Surrogate-model predictions

Compound	Functional	Work of separation (WoS) [J m⁻²]
YMg(100)/Hf(0001) interface	ML-r2SCAN+rVV10	2.64
TaN(10-10) (P-6m2)/tetragonal YSi2(001) interface	ML-r2SCAN+rVV10	1.35